# Predictions of a model fitted to DFT for known or invented materials (not simulated directly)

Formula & Theory & Remark & Result \\
\hline
junction between ZnTe and Cd$_{0.25}$Zn$_{0.75}$Te on ZnTe(001) & ML-HSE06 with spin–orbit coupling & this method failed a lab check & conduction band discontinuity ΔE$_{c}$ (positive if higher in Zn$_{0.75}$Cd$_{0.25}$Te) -0.21 eV \\
Si0.53125Ge0.46875/Si0.5Ge0.5 on Si0.5Ge0.5(001) & ML-HSE06 with spin–orbit coupling & this method failed a lab check & conduction band discontinuity ΔE$_{c}$ (positive if higher in Si$_{0.5}$Ge$_{0.5}$) 0.03 eV \\
junction between Ga$_{0.8125}$In$_{0.1875}$Sb and In$_{0.5}$Al$_{0.5}$As$_{0.3125}$Sb$_{0.6875}$ on InAs$_{0.5625}$Sb$_{0.4375}$(001) & ML-HSE06 with spin–orbit coupling & this method failed a lab check & conduction band discontinuity ΔE$_{c}$ (positive if higher in In$_{0.5}$Al$_{0.5}$As$_{0.3125}$Sb$_{0.6875}$) 0.25 eV \\
junction between Ga$_{0.5625}$In$_{0.4375}$P and ZnS on Zn$_{0.125}$Cd$_{0.875}$Se(001) & ML-HSE06 with spin–orbit coupling & this method failed a lab check & conduction band discontinuity ΔE$_{c}$ (positive if higher in ZnS) 0.10 eV \\